Surrogate-model predictions

Within estimated HSE06, the Li_Hf–Al_Hf center in polar orthorhombic HfO2 (#29) is found to have a binding energy (positive if they attract) (Fermi level at the host's own trapped hole's level) of 0.82 eV.